According to ML-HSE06 hybrid DFT, Al1 Br5 Se1 Te1 Y2 (space group C2) has an optical permittivity ε_opt of 3.73. According to ML-r²SCAN+rVV10, an orthorhombic inverse perovskite Sr3SiO(001) slab (from the bulk band edges) has a valence band maximum below the vacuum level of 1.83 eV. At the ML-r2SCAN meta-GGA level, amorphous Si75La25 oxynitride with 38% N (remark: a learned potential made the glass) shows a formation energy of -2.36 eV per atom. According to ML-r²SCAN+rVV10, a Ca4Sb2O(001)/Ca3WO6(001) junction (remark: this method failed a lab check) has a work of separation (WoS) of 1.26 J m-2. At the ML-r2SCAN meta-GGA level, YCrNbO7 (space group Pca21) shows an ion-clamped dielectric constant (r²SCAN) of 4.02. According to ML-r2SCAN meta-GGA, a-Al61Sb35Se4 (at.%) (remark: a learned potential made the glass) has a static relative permittivity of 16.9. At the ML-r2SCAN meta-GGA level, an ordered Ba2.25Sr0.75In0.25Ga0.75(010) slab (space group Pmc21) shows an E_vac − E_F of 2.25 eV. According to ML-r²SCAN+rVV10, the (001) surface of Na3AsTe3 (space group P21/m) has a valence band maximum below the vacuum level of 4.37 eV. According to ML-r2SCAN meta-GGA, an intermetallic Ta12V2Pd3W2(211) slab (space group Pmma) has an E_vac − E_F of 4.24 eV. At the ML-r²SCAN+rVV10 level, a (11-20)-oriented surface of magnesium indium sulfide Mg3In2S6 (space group R3) shows a valence band maximum below the vacuum level of 6.39 eV. According to ML-r2SCAN meta-GGA, the calcium tantalum oxide CaTa2O6 (space group P21/c) (evaluated at temperature T = 300 K) has a phonon thermal conductivity of the isotopically pure crystal of 5.6 W/(m K). According to ML-r²SCANh, the cesium potassium lanthanum oxide CsK2La3O6 (space group Pm) (remark: without LO-TO splitting) has a highest Γ-point phonon frequency of 499 cm^-1.